Output of a DFT surrogate for known or invented materials.

the Cr impurity in Ag at T = 900 K was studied in ML-DFT-r2SCAN, where its Gibbs energy of GB segregation equals -0.03 eV.
Within ML-DFT-r2SCAN, the Be impurity in Cu at T = 500 K is found to have a Gibbs energy of GB segregation of -0.41 eV.
Within ML-DFT-r2SCAN, Fe in Cu at 800 K is found to have a Gibbs energy of GB segregation of -0.14 eV.
Within ML-DFT-r2SCAN, H in Ag at 750 K is found to have a Gibbs energy of GB segregation of 0.01 eV.
the Mn impurity in Au at T = 450 K was studied in ML-DFT-r2SCAN, where its Gibbs energy of GB segregation equals -0.05 eV.
Ti in Co at 700 K was studied in ML-DFT-r2SCAN, where its Gibbs energy of GB segregation equals -0.35 eV.
Within ML-DFT-r2SCAN, the Mn impurity in Rh at T = 500 K is found to have a Gibbs energy of GB segregation of -0.14 eV.
Within ML-DFT-r2SCAN, the N impurity in Mo at T = 800 K is found to have a Gibbs energy of GB segregation of -2.10 eV.
the I impurity in Ru at T = 500 K was studied in ML-DFT-r2SCAN, where its Gibbs energy of GB segregation equals -1.46 eV.
the Y impurity in Al at T = 800 K was studied in ML-DFT-r2SCAN, where its Gibbs energy of GB segregation equals -0.91 eV.
Within ML-DFT-r2SCAN, Ca in Ir at 700 K is found to have a Gibbs energy of GB segregation of -1.48 eV.
the Pd impurity in Rh at T = 750 K was studied in ML-DFT-r2SCAN, where its Gibbs energy of GB segregation equals -0.24 eV.